Estimated by a model fitted to DFT

At the ML-estimated r2SCAN+rVV10 level, the hexagonal Tc(10-10)/hexagonal MoC(10-10) interface shows an ideal work of separation of 5.31 J/m2. According to ML-estimated r2SCAN+rVV10, the β-W(110)/rock-salt KF(100) interface (remark: this method failed a lab check: work of separation) has an ideal work of separation of 0.66 J/m2. At the ML-estimated r2SCAN+rVV10 level, Cmcm ScGe(001) on Pnma Pd3B(001) shows an ideal work of separation of 2.87 J/m2. According to ML-estimated r2SCAN+rVV10, the fcc Pt(110)/α-Pt2Si(112) interface has an ideal work of separation of 4.17 J/m2. At the ML-estimated r2SCAN+rVV10 level, the cubic MgAu(110)/orthorhombic BeSiN2(010) interface (remark: this method failed a lab check: work of separation) shows an ideal work of separation of 1.64 J/m2. At the ML-estimated r2SCAN+rVV10 level, P21/c Ag2SiS3(001) on P-4m2 CdZnTe2(100) [zincblende (110)] shows an ideal work of separation of 0.37 J/m2. At the ML-estimated r2SCAN+rVV10 level, the tetragonal SrNb4O6(001)/fcc Al(111) interface shows an ideal work of separation of 1.03 J/m2. According to ML-estimated r2SCAN+rVV10, the cubic KCl(100)/antifluorite Mg2Si(110) interface has an ideal work of separation of 0.44 J/m2.